Estimates for ideal, clean interfaces

Crystal, Functional, Remark, Work of separation [J/m²]
cubic HfB12(111) on top of tetragonal CoSn2(110), estimated r²SCAN+rVV10, -, 2.9
D019 Ti3Al(0001) on top of rhombohedral InF3(01-12), estimated r²SCAN+rVV10, this method failed a lab check: work of separation, 2.8